Formula  Space group  Functional  ε2^inter(0.5 eV)
Bi₁₀Ir₃Pd₇  Pmmn, #59  ML-r²SCAN  96
TaV₈W₂  C2/m, #12  ML-r²SCAN  111
CaAl4  I4/mmm  ML-r²SCAN  22.7
Pd₂RhTe₄  P-1, #2  ML-r²SCAN  66
Sc3Co3Pd2B  P-62m  ML-r²SCAN  49
Ag₁₀Ca₅Si₃Sr  C2/m, #12  ML-r²SCAN  54
Mg2CoIr3  R-3m  ML-r²SCAN  82
Rh₃Sc₂Zr  P-3m1, #164  ML-r²SCAN  58